Crystal & Symmetry & Case & Functional & Remark & Ionization potential [eV] \\
\hline
RbBa2SbO5 & C2 & (001) surface, from the bulk band edges & ML-r2SCAN+U & - & 3.0 \\
tetragonal TiK2GeO5 & P4/nmm, #129 & (101) surface plane, from the bulk band edges & ML-HSE06 & - & 6.1 \\
Bi2O2S & C2/c & (100) surface, from the bulk band edges & ML-r2SCAN+rVV10 & - & 4.9 \\
ZnVP2O7 & P21/c & (211) surface, from the bulk band edges & ML-HSE06 & - & 5.3 \\
monoclinic ZnLiCsP2O7 & P21/c, #14 & (001) surface plane, from the bulk band edges & ML-HSE06 & - & 7.5 \\
rhombohedral CoBO3 & R-3c, #167 & (01-18) surface plane, from the bulk band edges & ML-HSE06 & - & 8.6 \\
holmium orthoferrite (FeHoO3) & - & (001) surface plane, from the bulk band edges & ML-r2SCAN+U & 4f levels left out & 5.7 \\
Cu2CoGeO5 & C2/m & (11-1) surface, from the bulk band edges & ML-r2SCAN+U & - & 5.9 \\
orthorhombic In8Fe3MnCu4O20 & Pmm2, #25 & (010) surface plane, from the bulk band edges & ML-r2SCAN+U+rVV10 & - & 5.2 \\
SrSe & Pm-3m & (110) surface, from the bulk band edges & ML-HSE06 & - & 4.3 \\
monoclinic V2Ba2S7 & C2/m, #12 & (010) surface plane, from the bulk band edges & ML-r²SCAN & - & 5.1 \\
monoclinic RhAg3F6 & P21/c, #14 & (001) surface plane, from the bulk band edges & ML-r²SCAN & - & 6.4 \\